Output of a DFT surrogate for possibly hypothetical materials:

Within ML-r²SCAN, Ba8PdAu2 (space group C2/m, monoclinic) is found to have an estimated Eg of 0.00 eV.